Estimated by a model fitted to DFT

ML-r2SCAN+rVV10 run on V₃B₂(100) (P4/mbm) on top of Ir(100) (Fm3̄m) finished: ideal work of separation = 6.17 J m-2
ML-r2SCAN+rVV10 run on P6/mmm HfB2(10-11) on Pmmn Ag3Sn(021) finished: ideal work of separation = 2.12 J m-2
ML-r2SCAN+rVV10 run on NiSi₃P₄(100) (I4̄2m) on top of In₂Si₂O₇(110) (C2/m) finished: ideal work of separation = 0.7 J m-2
ML-r2SCAN+rVV10 run on MoSi₂(001) (I4/mmm) on top of Ta₄AlC₃(0001) (P6₃/mmc) finished: ideal work of separation = 4.5 J m-2
ML-r2SCAN+rVV10 run on MoP₂(010) (Cmc2₁) on top of PrHg(110) (Pm3̄m) finished: ideal work of separation = 2.16 J m-2
ML-r2SCAN+rVV10 run on La(111)/KMgF₃(110) (cubic perovskite type) (remark: this method failed a lab check: a work of adhesion's change between two substrates) finished: ideal work of separation = 0.73 J m-2
ML-r2SCAN+rVV10 run on CuSe₂(101) (Pnnm) on top of FeAl₃Si₂(001) (Pbcn) finished: ideal work of separation = 2.49 J m-2
ML-r2SCAN+rVV10 run on HfIr₃(100) (Pm3̄m) on top of Mo₂N(101) (I4₁/amd) finished: ideal work of separation = 5.73 J m-2